Mg3 S4 Zn1 in Cm was studied in ML-r2SCAN meta-GGA, where its ε∞ equals 4.12.

Within ML-r2SCAN meta-GGA, Cs1 Cu3 O2 in P-3m1 is found to have an optical dielectric constant calculated with r2SCAN of 4.31.

Within ML-r2SCAN meta-GGA, BaCdTeO5 in C2/c is found to have an ε∞ of 3.78.

Within ML-r2SCANh, K1 Mo1 O6 V1 in Cm is found to have an ε∞ of 3.89.

F20 Mg7 Zn3 in Pmn2_1 was studied in ML-r2SCAN and HSE06, where its ε∞ equals 2.01.

Within ML-HSE06 hybrid DFT, Ca3ScZn3GaO9 in P-1 is found to have an ε∞ of 3.54.

Within ML-r2SCAN and r2SCAN+rVV10, Al4 Be2 Ga2 Te12 Zn1 in P2 is found to have an ε∞ of 7.90.

Within ML-HSE06 hybrid DFT, FeGa2F9 in P-3m1 is found to have an ε∞ of 2.21.

Al1 Rb1 Te2 in I-42d was studied in ML-r2SCAN meta-GGA, where its optical dielectric constant calculated with r2SCAN equals 5.03.

Within ML-r2SCAN meta-GGA, Ag1 La2 P1 Se2 in P6_3/mmc is found to have an optical dielectric constant calculated with r2SCAN of 10.1.

Within ML-r2SCAN+U and HSE06, Ag1 F8 Y2 in C2/m is found to have an ε∞ of 2.58.

As4 Cs2 Mg3 Sn1 in Cm was studied in ML-r2SCAN meta-GGA, where its ε∞ equals 7.83.

Within ML-r2SCAN meta-GGA, Ba1 O3 V1 in C222_1 is found to have an ε∞ of 6.28.

Within ML-r2SCAN meta-GGA, Si6B7As7H36 in R3 is found to have an optical dielectric constant calculated with r2SCAN of 2.74.

F4 I1 O1 P1 in I4cm was studied in ML-r2SCAN meta-GGA, where its optical dielectric constant calculated with r2SCAN equals 2.61.

Ba1 Ge1 Hg1 Se9 Zn4 in Ama2 was studied in ML-r2SCAN meta-GGA, where its optical dielectric constant calculated with r2SCAN equals 6.86.

Within ML-r2SCAN+U and HSE06, CaFeSbO5 in C2/c is found to have an ε∞ of 3.67.

Within ML-r2SCAN+U and HSE06, Ca1 Ho2 S4 in Pmmn is found to have an ε∞ of 5.28.

Within ML-r2SCAN meta-GGA, Cs2 Hg1 Se2 Te2 Zn2 in P-3m1 is found to have an optical dielectric constant calculated with r2SCAN of 6.04.

Al1 Cs2 F6 Na1 in R-3m was studied in ML-PBE0, where its ε∞ equals 2.08.

Within ML-r2SCAN and r2SCAN+rVV10, AgPTe3F6 in C2/m is found to have an ε∞ of 4.67.

O48 Te1 W11 Zn12 in C2 was studied in ML-HSE06 hybrid DFT, where its ε∞ equals 4.39.

Within ML-r2SCAN meta-GGA, Ag1 Bi3 Se5 in C2/m is found to have an ε∞ of 17.6.

Ca9 Ce6 N18 Pu2 Zr1 in R3m was studied in ML-r2SCANh, where its ε∞ equals 7.73.